At the ML-r2SCAN+rVV10 with HSE06 band edges level, tetragonal Fe2B (211) on orthorhombic InGaN2 (010) [wurtzite (10-10)] (remark: this method failed a lab check) shows a ΦBn of -0.08 eV. According to ML-r2SCAN+rVV10 with HSE06 band edges, cubic LaZn (100) on tetragonal TeO2 (101) (remark: this method failed a lab check) has a ΦBn of 1.03 eV.